{"formula": "VN(100) contact to 1L-SnS", "xc": "ML-r²SCAN+rVV10 with HSE06 band edges", "remark": "this method failed a lab check", "electron barrier [eV]": 0.60}
{"formula": "Be2Ge2AsP3(001) surface", "sg": "#5", "case": "from the bulk band edges", "xc": "ML-r2SCAN", "ionization potential [eV]": 4.88}
{"formula": "LiCu4Mg9BeAl5Te20", "sg": "I-4", "case": "(101) surface, from the bulk band edges", "xc": "ML-HSE06", "ionization potential [eV]": 5.75}
{"formula": "SeF4", "sg": "P212121", "case": "(010) surface", "xc": "ML-r²SCAN+rVV10", "surface energy [J/m2]": 0.17}
{"formula": "VNi2Ga8", "sg": "#12", "xc": "ML-r2SCAN", "formation energy [eV/atom]": -0.20}
{"formula": "ZrPt6Ga", "sg": "P4/mmm", "xc": "ML-r2SCAN", "bulk modulus [GPa]": 237}
{"formula": "In2SnSe", "sg": "#122", "xc": "ML-HSE06", "estimated band gap [eV]": 0.15}
{"formula": "In0.125Al0.6875Ga0.1875N/GaN heterojunction, pseudomorphic on ZnO(0001)", "xc": "ML-HSE06+SOC", "remark": "this method failed a lab check", "hole barrier from the first layer into the second [eV]": -0.33}